Estimates, from a fitted model

Table. ML-estimated linear thermal expansion coefficient [10⁻⁶/K].
Rh0.97Ru0.03 9
Se0.04Te0.96 27
SiRh2 (No. 62) 11
Mn2Os2O7 6.0
Ba3Sm2Ge3O12 10
SrNi2Ir2C 9
NaCl0.25F0.75 36
RbGd(MoO4)2 15
MgSiCuO4 7.5